Machine-learning estimates, not calculations

- body-centered cubic Nb (111) deposited on monoclinic MoO2 (10-1): ML-predicted r2SCAN+rVV10 work of separation 3.36 J/m²
- orthorhombic Cr3C2 (100) deposited on marcasite-type NiSb2 (110): ML-predicted r2SCAN+rVV10 work of separation 3.22 J/m²
- hexagonal V2AlC (0001) deposited on orthorhombic SrSn (001): ML-predicted r2SCAN+rVV10 work of separation 2.1 J/m²
- B2 TmTl (110) deposited on fcc Cu (110): ML-predicted r2SCAN+rVV10 work of separation 2.88 J/m²